Surrogate-model predictions

Within surrogate HSE06, a nearest-neighbor pair of La at a Ga site and As at a Ga site in zinc-blende GaAs is found to have a neutral-state association energy of 0.27 eV.

The Si_Sc-Cu_i pair in cubic Sc2O3 [Ia-3] was studied in estimated HSE06, where its complex binding energy, Si_Sc(-1) + Cu_i(-1) → Si_Sc–Cu_i(-2) equals 1.18 eV.

A nearest-neighbor pair of substitutional Si on the O sublattice and S in place of one O atom in quartz-type GeO2 was studied in ML-estimated HSE06, where its binding energy with the Fermi level at the conduction band's bottom equals 0.93 eV.

S on C's site next to interstitial Cu in diamond was studied in ML-predicted HSE06, where its energy lowering upon pairing, S_C(0) + Cu_i(0) → S_C–Cu_i(0) equals 2.43 eV.

Within ML-HSE06, a nearest-neighbor pair of interstitial lithium and interstitial fluorine in monoclinic HfO2 is found to have a stabilization energy of the pair in F_i(0) + Li_i(+1) → F_i–Li_i(+1) of 0.45 eV.

Within ML-estimated HSE06, the Cr interstitial complexed with the vanadium interstitial in calcium fluoride [Fm-3m] is found to have an association energy (EF = Ev + Eg/2, > 0 is attractive) of -0.55 eV.

Within estimated HSE06, one Hf atom in place of a host Si atom immediately neighbouring N at an interstitial site in α-quartz SiO2 is found to have a fixed-charge binding energy (q = -1) of 0.61 eV.

The nearest-neighbour pair of the O vacancy and substitutional Li on the Zr site in Hf0.5Zr0.5O2 in hafnia's polar orthorhombic form, with Hf and Zr in alternate (001) planes was studied in ML-predicted HSE06, where its neutral-state association energy equals 6.52 eV.

Within ML-HSE06, Lu occupying one In site with Li occupying one Zn site as its nearest neighbour in crystalline InGaZnO4, with Ga and Zn ordered in rows is found to have a complex binding energy, Li_Zn(0) + Lu_In(0) → Li_Zn–Lu_In(0) of 0.06 eV.

Within ML-estimated HSE06, a complex of a Sr-on-Al substitution and vanadium at an interstitial site in corundum (Al2O3) is found to have a binding energy (positive if they attract) (Sr_Al(-1) + vanadium_i(0) → Sr_Al–vanadium_i(-1)) of 0.44 eV.

Within ML-estimated HSE06, an extra Be atom between lattice sites adjacent to substitutional C on the Si site in Si2N2O [Cmc21] is found to have a binding energy of the complex formed via C_Si(0) + Be_i(+2) → C_Si–Be_i(+2) of 1.13 eV.

Be at an In site paired with substitutional Y on the Ga sublattice in CuAu-type InGaAs2 (an ordered alloy) was studied in surrogate HSE06, where its binding energy of the neutral pair equals 0.24 eV.

Within surrogate HSE06, a complex of a Sc atom occupying a Zr site and Sn at a Zr site in monoclinic ZrO2 is found to have an energy gain upon Sc_Zr(0) + Sn_Zr(0) → Sc_Zr–Sn_Zr(0) of 0.13 eV.

Within estimated HSE06, Cl on N's site next to Hf on Al's site in wurtzite AlN [P63mc] is found to have a complex binding energy for total charge +1 of 1.27 eV.

Within surrogate HSE06, an extra Cd atom between lattice sites next to Ge at a site normally held by Cd in zinc-blende CdTe is found to have a binding energy (positive if they attract) (between neutral defects) of 0.79 eV.

The Ge_Ga-C_i pair in beta-Ga2O3 [C2/m] was studied in surrogate HSE06, where its binding energy (positive if they attract) (between neutral defects) equals 0.16 eV.

K substituting for Ga paired with La on the Ga sublattice at nearest-neighbour distance in wurtzite GaN was studied in ML-estimated HSE06, where its charge-neutral pair binding energy equals 0.5 eV.

Within estimated HSE06, a nearest-neighbor pair of Be at an In site and an Ag atom occupying an In site in ZB InP is found to have a binding energy evaluated at the valence band's top of 0.31 eV.

A single S atom replacing Sb as a nearest neighbour of one Ga atom in place of a host Sb atom in zinc-blende GaSb was studied in estimated HSE06, where its complex binding energy with E_F at the valence band's top equals 0.28 eV.

Within surrogate HSE06, a complex of cadmium at a boron site and substitutional indium on the boron sublattice in cubic BN is found to have a stabilization energy of the pair in Cd_B(-1) + In_B(0) → Cd_B–In_B(-1) of -0.39 eV.

Within ML-estimated HSE06, the S_N-Li_i pair in β-Si3N4 is found to have a binding energy (positive if they attract) (Fermi level at the conduction band's bottom) of 0.76 eV.

Within surrogate HSE06, the Ge_Si-S_Si pair in 4H-SiC is found to have a binding energy (positive if they attract) (between neutral defects) of 0.04 eV.

Fe in place of one Hf atom paired with La replacing a Si atom in hafnon, HfSiO4 was studied in surrogate HSE06, where its fixed-charge binding energy for Fe_Hf(0) + La_Si(0) → Fe_Hf–La_Si(0) equals 1.26 eV.

Sn on the Ti sublattice next to one Nb atom in place of a host Ti atom in rutile TiO2 was studied in ML-predicted HSE06, where its pair binding energy at total charge +1 equals -0.06 eV.